Machine-learning estimates, not calculations

Compound  Method  Remark  Work of interfacial separation [J/m2]
I4/mcm RbN3(100) on Pnma CuSbS2(001)  surrogate r²SCAN+rVV10  -  0.41
tetragonal TiSb₂ (101)/cubic PbTe (110) junction  surrogate r²SCAN+rVV10  this method failed a lab check: work of separation  0.91
Fd-3m HfMo2(111) on P-6m2 WC(10-10)  surrogate r²SCAN+rVV10  -  5.57
tetragonal NbPd₃ (101)/orthorhombic Si₂N₂O (110) junction  surrogate r²SCAN+rVV10  this method failed a lab check: work of separation  3.14
ferroelectric orthorhombic ZrO₂ (110)/zinc-blende AlSb (110) junction  surrogate r²SCAN+rVV10  -  1.03
monoclinic HfZrO₄ (102̄) [ferroelectric hafnia (210)]/monoclinic BiO₂ (100) junction  surrogate r²SCAN+rVV10  -  1.19
P63/mcm Ti5Si3(10-10) on Pm-3m TiRu(110)  surrogate r²SCAN+rVV10  -  5.06
orthorhombic ZrGeTe₄ (010)/trigonal MgI₂ (0001) junction  surrogate r²SCAN+rVV10  -  0.15